Within ML-HSE06 with spin-orbit coupling where it matters, averaged at 300 K, over all directions, LiBaN (space group P213) is found to have an average effective mass of holes with the HSE06 hybrid functional of 2.29 m_0.

Within ML-r2SCAN+U, ZnCoAsO<sub>4</sub> (space group R-3, no. 148) is found to have a m<sub>h</sub>* of 10.2 m_0.